Rough figures, taken from calculations and perturbed at random

At the approximate HSE06 level, In on Hf's site next to Sr on Hf's site in monoclinic HfO2 in P21/c (remark: the host may rearrange around In_Hf–Sr_Hf(-1); the host may rearrange around Sr_Hf(0)) shows a pairing energy for In_Hf (q = -1) + Sr_Hf (q = 0) -> (In_Hf-Sr_Hf) (q = -1) (> 0 is attractive) of 0.42 eV.
According to approximate HSE06, the aluminum vacancy complexed with a silicon atom occupying an aluminum lattice site (VAl–SiAl) in θ-Al2O3 (remark: the host may rearrange around Si_Al–v_Al(+1)) has a pairing energy for Si_Al (q = +1) + V_Al (q = 0) -> (Si_Al-V_Al) (q = +1) (> 0 is attractive) of 0.16 eV.
According to approximate HSE06, potassium diffusing interstitially in BAs in F-43m, No. 216 (zinc-blende, 1+ charge state) has a barrier to long-range migration in three dimensions of 1.38 eV.
According to approximate HSE06, a germanium atom occupying a silicon lattice site complexed with a carbon atom occupying an oxygen lattice site (GeSi–CO) in alpha-quartz SiO2 (remark: C_O–Ge_Si(+3) can rearrange into a lower defect; C_O–Ge_Si(+3) has rearranged away from the named sites; C_O–Ge_Si(+3) may not be converged; C_O–Ge_Si can rearrange into a lower defect; the host may rearrange around C_O–Ge_Si(+3)) has a pairing energy for p-type limit, E_F = E_v (> 0 is attractive) of 1.78 eV.
According to approximate HSE06, Zn on Ga's site next to Zn on Ga's site in zinc-blende GaSb in F-43m has a pairing energy for neutral defects (> 0 is attractive) of 0.11 eV.
At the approximate HSE06 level, helium diffusing interstitially in ZnS in F-43m, No. 216 (zinc-blende, neutral charge state) shows a barrier to long-range migration in three dimensions of 0.69 eV.
At the approximate HSE06 level, an iron atom occupying a gallium lattice site complexed with a boron atom occupying a gallium lattice site (FeGa–BGa) in wurtzite GaN shows a (0/−1) acceptor level above the valence band of 2.24 eV.
At the approximate r2SCAN level, helium diffusing interstitially in MoS2 in P63/mmc, No. 194 (bulk 2H, neutral charge state) shows a barrier to migration along the (0 0 1) plane of 0.24 eV.
At the approximate HSE06 level, Hf on Si's site next to Si on N's site in beta-Si3N4 in P63/m (remark: some electrons of Hf_Si–Si_N(-3) may be the host's own; some electrons of Hf_Si(-2) may be the host's own) shows a pairing energy for Hf_Si (q = -2) + Si_N (q = -1) -> (Hf_Si-Si_N) (q = -3) (> 0 is attractive) of -0.09 eV.
According to approximate HSE06, Nb on Zr's site in monoclinic ZrO2 in P21/c has a (+1/0) donor level above the valence band of 3.51 eV.
According to approximate HSE06, an oxygen atom occupying a fluorine lattice site complexed with a sodium atom occupying a calcium lattice site (OF–NaCa) in cubic CaF2 has a (−1/−2) double acceptor level above the valence band of 5.26 eV.
According to approximate HSE06, argon diffusing interstitially in ZnTe in F-43m, No. 216 (zinc-blende, neutral charge state) has a barrier to long-range migration in three dimensions of 0.93 eV.